crystal; symmetry; system; method; remark; result
PdCoO2 (0001) [R-3m]/Te2O5 (001) [P21]; -; -; ML-r2SCAN+rVV10 with HSE06 band edges; this method failed a lab check; n-type barrier height 0.88 eV
Rb2Se (110) [Fm-3m]/SiO2 (001) [I-42d] stack; -; -; ML-r2SCAN+rVV10 with HSE06 band edges; -; VBM of Rb2Se relative to SiO2 4.62 eV
P-6m2 ZrTe(10-10) on P21/c LaTaO4(100), fit 3; -; -; ML-r2SCAN+rVV10 with HSE06 band edges; this method failed a lab check; n-type barrier height 2.63 eV
B3Be8Na3O16Zn2; No. 7; (010)-oriented surface; ML-r2SCAN; -; ionization energy 5.56 eV
Ba0.5Ca0.5Zr0.75Ge0.25O3/NaTaxNb1−xO3 (x = 0.25) heterojunction grown on BaSn0.5Ti0.5O3(001); -; -; an ML model of a dielectric-dependent hybrid+SOC; this method failed a lab check; CBM of NaTa0.25Nb0.75O3 relative to Ba0.5Ca0.5Zr0.75Ge0.25O3 -2.10 eV
film of a-Be0.7Mg0.3O on 4H-SiC; -; -; ML-r2SCAN with hybrid band edges; "a learned potential made the glass; this method failed a lab check"; electron injection barrier 1.32 eV
HgI2 (001) [P42/nmc] deposited on PdS (100) [Fm-3m]; -; -; ML-r2SCAN+rVV10; this method failed a lab check; work of interfacial separation 0.38 J/m^2
Cd2HfS4; No. 91; Hf and Cd on each other's sites, charge: 0; ML-r2SCAN; -; total energy change on exchanging the positions of two nearby atoms 0.79 eV
Ac2Zn5Hf5F36; P-1; -; ML-PBE0; -; estimated bandgap energy 8.97 eV
amorphous silicon lanthanum titanium oxide (La/(Si+La+Ti) = 0.19, Ti/(Si+La+Ti) = 0.08); -; -; ML-r2SCAN; a learned potential made the glass; E_form -3.09 eV per atom
film of a-Si0.9Sc0.1N1.3 on ML WS2; -; -; ML-r2SCAN with hybrid band edges; "a learned potential made the glass; this method failed a lab check"; electron injection barrier 1.38 eV
CaO4Zn3; No. 8; interstitial hydrogen atom (H_i); ML-HSE06; further charges may be stable; E(+1/0) - E_VBM 2.98 eV
F6FeY; No. 12; -; ML-r2SCAN+U; -; high-frequency relative permittivity 2.27
NbGe2 (0001) [P6222]/RbAu (110) [Pm-3m]; -; -; ML-r2SCAN+rVV10 with HSE06 band edges; this method failed a lab check; n-type barrier height -0.14 eV
NaTaO3/NaTaxSb1−xO3 (x = 0.5) heterojunction grown on CaZr0.5Ge0.5O3(001); -; -; an ML model of a dielectric-dependent hybrid+SOC; this method failed a lab check; CBM of NaTa0.5Sb0.5O3 relative to NaTaO3 0.61 eV
F8LaNi2Tl; No. 97; -; ML-r2SCAN; -; effective mass of electrons 7.7 m_0